| formula | theory | remark | predicted Tauc optical gap [eV] |
|---|---|---|---|
| amorphous 81.7SiO2–16.6Al2O3–1.8Nb2O5 (mol%) | ML-r2SCAN with HSE06's shift | a learned potential made the glass; this method failed a lab check | 5.21 |
| amorphous 78TiO2–12ZrO2–10ZnO (mol%) | ML-r2SCAN with HSE06's shift | a learned potential made the glass; this method failed a lab check | 4.06 |
| amorphous 40.7SiO2–33.7BaO–16.3B2O3–9.3TiO2 (mol%) | ML-r2SCAN with HSE06's shift | a learned potential made the glass; this method failed a lab check | 4.62 |
| amorphous 49TiO2–41TeO2–10ZrO2 (mol%) | ML-r2SCAN with HSE06's shift | a learned potential made the glass; this method failed a lab check | 3.68 |
| amorphous Sb20Ge41Se34Te5 | ML-r2SCAN with HSE06's shift | a learned potential made the glass; this method failed a lab check | 0.52 |
| amorphous Zr58Si26Bi16 oxide | ML-r2SCAN with HSE06's shift | a learned potential made the glass; this method failed a lab check | 4.61 |
| amorphous Al44Y25Si21B10 oxide | ML-r2SCAN with HSE06's shift | a learned potential made the glass; this method failed a lab check | 6.25 |
| amorphous Si0.88Mg0.12O0.92N0.64 | ML-r2SCAN with HSE06's shift | a learned potential made the glass; this method failed a lab check | 5.30 |